Predictions of a model fitted to DFT for real and hypothetical materials (not calculations):

Calculations on a cubic ZnTe(110)/orthorhombic BaZnOS(011) stack with ML-r2SCAN+rVV10 (remark: this method failed a lab check) yield a W_sep of 0.51 J/m².
Calculations on the PbHfO3/BaSn0.25Ti0.75O3 heterojunction grown on CaHfO3(001) with an ML model of a dielectric-dependent hybrid + SOC (remark: this method failed a lab check) yield a valence band offset of the first layer with respect to the second layer of 0.89 eV.
With ML-r2SCAN+rVV10, we obtain for Ti-Mg-Ba-Al-O-N glass (cation ratio Ti:Mg:Ba:Al = 46:25:18:11, N/(N+O) = 0.65) (remark: a learned potential made the glass) a volumetric mass density of 4.08 g/cm3.
With ML-r2SCAN meta-GGA, we obtain for a neutral Rh vacancy in RhGeP (space group P21/c) (Rh-rich) a formation energy of 3.70 eV.